Estimated by a model fitted to DFT

ML-estimated HSE run on 4H-SiC in P63mc, B on Si's site next to interstitial Ni finished: association energy (> 0 is attractive) for (B_{Si}–Ni_{i})^{×} formed from B_{Si}′ + Ni_{i}^{•} = 1.54 eV
surrogate HSE run on zinc-blende Si0.5Ge0.5 in F-43m, S_{Si}–Mg_{Si} complex, atomically ordered alloy (remark: shallow levels aren't counted) finished: E(0/1−) - E_VBM = 0.94 eV